ML-HSE06 predicts that amorphous Al$_{0.42}$La$_{0.39}$Si$_{0.19}$O$_{x}$ (remark: a learned potential made the glass) has a predicted E$_{g}$ (with band tails) of 5.43 eV.
ML-HSE06 predicts that amorphous Ge29Sb7Se64 (remark: a learned potential made the glass) has a predicted E$_{gap}$ (excl. tail states) of 2.18 eV.
ML-HSE06 gives amorphous Si-Mg-O-N (cation ratio Si:Mg = 90:10, N/(N+O) = 0.12) (remark: a learned potential made the glass) a predicted E$_{g}$ (with band tails) of 5.04 eV.
ML-r²SCAN predicts that amorphous La-Si-O-N (cation ratio La:Si = 68:32, N/(N+O) = 0.18) (remark: a learned potential made the glass) has a predicted E$_{g}$ (with band tails) of 3.25 eV.
ML-r2SCAN+D3 predicts that amorphous Ge33S37Se30 (remark: a learned potential made the glass) has a predicted E$_{gap}$ (excl. tail states) of 1.96 eV.
ML-HSE06 gives amorphous Tl–Ge–S (21 at.% Tl, 36 at.% Ge and 43 at.% S) (remark: a learned potential made the glass) a predicted E$_{gap}$ (excl. tail states) of 2.01 eV.
ML-r2SCAN+D3 predicts that amorphous Si18Sb9Ga42Se31 (remark: a learned potential made the glass) has a predicted E$_{gap}$ (excl. tail states) of 1.58 eV.
ML-r²SCAN gives amorphous Sr$_{0.49}$Mg$_{0.24}$Ti$_{0.2}$Y$_{0.07}$O$_{x}$ (remark: a learned potential made the glass) a predicted E$_{g}$ (with band tails) of 3.47 eV.